# A fitted model's guesses for known or invented materials

compound, method, remark, n-type Schottky barrier height [eV]
P63/mmc Os(0001) on I-42d CuAlSe2(101), ML-r2SCAN+rVV10 with HSE06 band edges, this method failed a lab check, 1.22
Hf3AlN (001)/SrCu2O2 (100), ML-r2SCAN+rVV10 with HSE06 band edges, this method failed a lab check, 0.88
LiPd (10-11)/ZnPdF6 (01-12), ML-r2SCAN+rVV10 with HSE06 band edges, this method failed a lab check, 0.69
"CrB4 (001)/CuInTe2 (001), fit 2", ML-r2SCAN+rVV10 with HSE06 band edges, this method failed a lab check, 0.61
I4/mcm Zr2Ni(101) on P63mc AlN(11-20), ML-r2SCAN+rVV10 with HSE06 band edges, this method failed a lab check, 2.49
HfRu (100)/hexagonal MoS2 (0001), ML-r2SCAN+rVV10 with HSE06 band edges, this method failed a lab check, 0.59
Cu (111)/Mg3NF3 (100), ML-r2SCAN+rVV10 with HSE06 band edges, this method failed a lab check, 2.54
Pm-3m MgPd(110) on F-43m GaN(111)A, ML-r2SCAN+rVV10 with HSE06 band edges, this method failed a lab check, 1.16
Pnma Ni2Si(001) on P-4m2 Ga2AsP(100) [zincblende (110)], ML-r2SCAN+rVV10 with HSE06 band edges, this method failed a lab check, 1.08
P-3m1 Co2AlSi2(11-20) on P63mc BeO(11-20), ML-r2SCAN+rVV10 with HSE06 band edges, this method failed a lab check, 5.00
MoC (11-20)/hexagonal BN (0001), ML-r2SCAN+rVV10 with HSE06 band edges, this method failed a lab check, 2.55
WN (0001)/AlN (10-10), ML-r2SCAN+rVV10 with HSE06 band edges, this method failed a lab check, 2.68
body-centered cubic W (111)/MgGa2C2 (0001) [P-3m1], ML-r2SCAN+rVV10 with HSE06 band edges, this method failed a lab check, 0.80
P63/mmc Co(0001) on R-3c Fe2O3(0001), ML-r2SCAN+rVV10 with HSE06 band edges, this method failed a lab check, 1.25
MoC (11-20)/Li2S (110), ML-r2SCAN+rVV10 with HSE06 band edges, this method failed a lab check, 1.43
"YSb (100)/CaS (100), fit 2", ML-r2SCAN+rVV10 with HSE06 band edges, this method failed a lab check, 1.24